Rough figures, taken from calculations and perturbed at random

monoclinic hafnia, (C_O–La_Hf) defect complex / approximate hybrid DFT (HSE06) / (0/−1) thermodynamic transition level above the valence band edge: 3.13 eV
beta-Ga2O3 (C2/m), Al on Ga's site next to Ca on Ga's site / approximate hybrid DFT (HSE06) / (+1/0) thermodynamic transition level above the valence band edge: -0.04 eV
wurtzite gallium(III) nitride (P6_3mc, No. 186), (O_N–S_N) defect complex / approximate hybrid DFT (HSE06) / Eb (positive means attraction) for neutral defects: -0.31 eV
sapphire (aluminum oxide), (C_Al–La_Al) defect complex / approximate hybrid DFT (HSE06) / Eb (positive means attraction) for (C_Al–La_Al)^•• formed from C_Al^• + La_Al^•: 1.19 eV